Estimated by a model fitted to DFT

At the surrogate r²SCAN+rVV10 level, hexagonal zirconium diboride (101̄1) grown on marcasite-type osmium diantimonide (010) (remark: this method failed a lab check: work of separation) shows a work of separation W_sep of 2.26 J m⁻². According to surrogate r²SCAN+rVV10, Pt₃Sn(111) on MoN-terminated δ-MoN-structured molybdenum mononitride (112̄0) (remark: this method has passed no lab check, and failed one on pairs that react) has a work of separation W_sep of 2.9 J m⁻². According to surrogate r²SCAN+rVV10, hexagonal PtSb(101̄0) grown on cubic barium zirconate (100) (remark: this method failed a lab check: work of separation) has a work of separation W_sep of 0.72 J m⁻². According to surrogate r²SCAN+rVV10, hexagonal yttrium disilicide (101̄1) grown on cubic iron rhodium (111) has a work of separation W_sep of 2.97 J m⁻². According to surrogate r²SCAN+rVV10, ruthenium(0001) on rutile-structured iridium oxide (100) (remark: this method has passed no lab check, and failed one on pairs that react) has a work of separation W_sep of 3.38 J m⁻². At the surrogate r²SCAN+rVV10 level, tetragonal HfSiS(001) grown on delafossite PtCoO₂(0001) shows a work of separation W_sep of 3.27 J m⁻². At the surrogate r²SCAN+rVV10 level, t-ZrO₂(100) grown on tetragonal Ba₄Sb₂O(001) shows a work of separation W_sep of 1.23 J m⁻². At the surrogate r²SCAN+rVV10 level, P6/mmm YSi2(10-10) on Pm-3m CsCl(100) (remark: this method failed a lab check: work of separation) shows a work of separation W_sep of 0.42 J m⁻². According to surrogate r²SCAN+rVV10, osmium(0001) on FeB-structured hafnium monosilicide (210) (remark: this method has passed no lab check, and failed one on pairs that react) has a work of separation W_sep of 4.63 J m⁻². According to surrogate r²SCAN+rVV10, P4/mbm YB4(110) on Cmcm CrB(010) has a work of separation W_sep of 4.23 J m⁻². At the surrogate r²SCAN+rVV10 level, trigonal SrMg₂Sb₂(0001) grown on rhombohedral RbErS₂(0001) shows a work of separation W_sep of 0.22 J m⁻². According to surrogate r²SCAN+rVV10, cubic praseodymium dihydride (111) grown on tetragonal Nb₄O₅(201) has a work of separation W_sep of 1.85 J m⁻². According to surrogate r²SCAN+rVV10, B2 PrCd(100) grown on hexagonal niobium nitride (101̄0) has a work of separation W_sep of 2.73 J m⁻². According to surrogate r²SCAN+rVV10, tetragonal NbPd₃(101) grown on monoclinic yttrium disilicate (010) (remark: this method failed a lab check: work of separation) has a work of separation W_sep of 2.2 J m⁻². According to surrogate r²SCAN+rVV10, D8m pentatungsten trisilicide (110) grown on tetragonal pentamolybdenum trisilicide (101) has a work of separation W_sep of 4.6 J m⁻². At the surrogate r²SCAN+rVV10 level, tetragonal tantalum phosphide (001) grown on cubic silver bromide (100) (remark: this method failed a lab check: work of separation) shows a work of separation W_sep of 2.28 J m⁻².